Surrogate-model predictions

- ferroelectric orthorhombic HfO2, Si_O-H_i complex: ML-HSE06 (remark: shallow levels aren't counted) transition level below conduction band (+5/+3) 3.59 eV
- wurtzite AlN in P63mc, single As atom replacing N directly beside the As-on-N substitution: ML-HSE06 (remark: shallow levels aren't counted) +3/+2 thermodynamic level below the CBM 5.31 eV
- bixbyite Y2O3, Si in place of one O atom beside a Cl atom occupying an O site: estimated HSE06 (remark: shallow levels aren't counted) +3/+1 thermodynamic level (from VBM) 2.66 eV
- zinc-blende CdTe, Ga_Te-Mg_Cd pair: ML-predicted HSE06 binding energy of the pair in charge state +1 0.23 eV
- alpha-quartz GeO2 in P3121, F at a site normally held by O in the first coordination shell of a single Nb atom replacing Ge: ML-predicted HSE06 energy lowering upon pairing, F_O(+1) + Nb_Ge(+1) → F_O–Nb_Ge(+2) -0.42 eV
- α-quartz SiO2, Li_Si-P_Si pair: estimated HSE06 charge-conserving binding energy for Li_Si(0) + P_Si(+1) → Li_Si–P_Si(+1) 1.31 eV
- α-Al2O3, substitutional Mn on the Al site directly beside an interstitial O atom: surrogate HSE06 association energy for Mn_Al(-1) + O_i(-2) → Mn_Al–O_i(-3) -0.26 eV
- alpha-BeO, Mo substituting for Be next to the S_O substitutional defect: ML-predicted HSE06 pair binding energy at total charge +2 0.64 eV